Surrogate-model predictions

formula & case & method & remark & transition level above valence band (-1/-2) [eV] \\
\hline
monoclinic HfO$_{2}$ & hafnium-site manganese next to hafnium-site aluminum & surrogate hybrid DFT (HSE06) & shallow levels aren't counted & 2.08 \\